Mg3GeF8 (space group No. 139) by ML-DFT (r2SCAN) → electron mass (in the ab plane) 0.9 m_e
In2H2Te (space group No. 166) by ML-r²SCAN+rVV10 → electron mass (in the ab plane) 0.18 m_e
TaHoO4 (space group No. 88) by ML-DFT (r2SCAN) → electron mass (in the ab plane) 2.1 m_e
Cd2H3Cl (space group P-3m1) by ML-DFT (r2SCAN) → electron mass (in the ab plane) 0.3 m_e
CoBr2 (space group I-42d) by ML-r²SCAN+rVV10 → electron mass (in the ab plane) 15 m_e
ReCl4 (rhenium tetrachloride) (space group No. 141) by ML-r²SCAN+rVV10 → electron mass (in the ab plane) 10 m_e
BaCa2La2O6 (space group No. 139) by ML-DFT (r2SCAN) → electron mass (in the ab plane) 0.7 m_e
Li3P4 (space group No. 167) by ML-DFT (r2SCAN) → electron mass (in the ab plane) 0.7 m_e
Cs2GaI5 (space group No. 190) by ML-r²SCAN+rVV10 → electron mass (in the ab plane) 0.9 m_e
Zn7Pt(O2)8 (space group No. 148) by ML-DFT (r2SCAN) → electron mass (in the ab plane) 4 m_e
AlSnCN (space group No. 156) by ML-DFT (r2SCAN) → electron mass (in the ab plane) 0.21 m_e
SrSe (strontium selenide) (space group No. 87) by ML-r²SCAN+rVV10 → electron mass (in the ab plane) 0.6 m_e